README: all listed values are machine-learned estimates of what the stated method would give and should not be cited as calculations or measurements. Some random noise has been added.

The relaxed film-substrate work of separation obtained with surrogate r2SCAN for an overlayer of Au(111) on Ta-ended ε-Fe2N-structured Ta2N(0001) with F at an areal density of 7.3 nm^-2 at the buried interface (remark: not checked against measurements) is 1.0 J m-2.
The predicted interstitial trapping energy (energy before capture minus energy after, neutral charge states throughout) for a single vanadium interstitial held at a vacancy decorated with three Se on adjacent substitutional sites in diamond cubic silicon, using surrogate HSE06, is 1.17 eV.
The predicted relaxed work of adhesion for the interface between CuZn(110) and rock salt-structured ZrN(001) containing 6.4e14 S atoms per square centimetre (remark: this method has passed no lab check, and failed one on pairs that react), using surrogate r2SCAN+rVV10, is 1.8 J m-2.
Turning to the Ga_Si substitutional defect at the junction of Cr3Si and Si(110) (remark: an idealized interface), the surrogate r2SCAN segregation energy (energy change on moving the dopant from inside the semiconductor to its most stable interface site) amounts to about -0.7 eV.
Surrogate HSE06 predicts the association energy for neutral defects (positive means attraction) for a vacancy–S defect pair (V_Ga–S_As) in CuAu-I ordered In0.5Ga0.5As (alloy with ordered site occupancy) to be about 1.66 eV.
Note that the surrogate r2SCAN interfacial dopant segregation energy for the B_Si substitutional defect at the interface that Si(001) forms with Ga (α-gallium) (remark: an idealized interface) is -0.76 eV.
Modelling indium incorporated on the aluminum sublattice next to a manganese interstitial defect ($\mathrm{In_{Al}}$–$\mathrm{Mn_{i}}$) in zinc-blende aluminum arsenide (F-43m, #216) with surrogate HSE06, one finds that the binding energy (positive if they attract) (between neutral defects) is about 0.7 eV.
For the Rh(001)/zircon-structured ZrSiO4(101) interface with 9.3 atoms/nm² of Mn (remark: not checked against measurements), the interfacial work of separation (both surfaces relaxed, impurity retained by the one that binds it more strongly) expected from surrogate r2SCAN is 2.35 J m-2.
The value we adopt for the surrogate r2SCAN segregation energy of interstitial Li at the buried interface of OsB2 (relaxed from COD 1510804)-covered Ge(001) (remark: an idealized interface) is -0.72 eV.
With surrogate r2SCAN, the relaxed adhesion energy (work per area to split the interface, minimized over which surface keeps the impurity) for the Mg(0001)/rock salt-structured LiF(110) interface with F impurities at 6.4e14 cm⁻² (remark: not checked against measurements) is 0.80 J m-2.
With the surrogate HSE06 functional, the binding energy of the added interstitial for the defect in diamond-cubic Ge (Fd3̄m) made by adding one Pd atom in an interstitial position to the dopant-decorated vacancy PV (remark: all defects neutral) works out to 3.4 eV.
With exchange and correlation described by surrogate HSE06, the pairing energy for neutral defects (positive means attraction) for a substitutional lanthanum dopant adjacent to a substitutional vanadium dopant in diamond-cubic Ge (Fd-3m) is 2.57 eV.
For reference, the surrogate HSE06 pair dissociation energy (energy needed to split the neutral pair into isolated neutral defects) for a single F atom replacing S adjacent to the Sn_Mo substitutional defect in 1L-MoS2 is about 2.4 eV.
What does surrogate r2SCAN give for the dopant segregation energy (best interface site relative to the semiconductor interior, negative if the interface is preferred) of a single Ge atom replacing Si at the interface that Si(001) forms with amorphous Si0.7Ge0.3O2 (remark: an idealized interface; a learned potential made the glass)? 0.1 eV.
At the surrogate HSE06 level, the pairing energy for neutral pair from neutral constituents (isolated defects minus complex) for a Sc–Al defect pair (Sc$_{\mathrm{Ge}}$–Al$_{\mathrm{i}}$) in zincblende Si$_{0.5}$Ge$_{0.5}$ (ordered alloy) is 3.8 eV.
Note that the surrogate r2SCAN segregation energy for interstitial F at the interface of NiGa (CsCl type) on Si(001) (remark: an idealized interface) is about -1.8 eV.
Based on surrogate r2SCAN, the relaxed work of separation (impurity left on the energetically preferred surface) for Pt(111)/wolframite-structured InTaO4(-111) with 4.9 atoms of O per square nanometre between film and substrate (remark: not checked against measurements) is estimated at 0.42 J m-2.
For the antimony–phosphorus complex (SbO–PIn) in bixbyite diindium trioxide, the pair binding energy (neutral defects, isolated defects minus complex) at the surrogate HSE06 level of theory is about 1.7 eV.
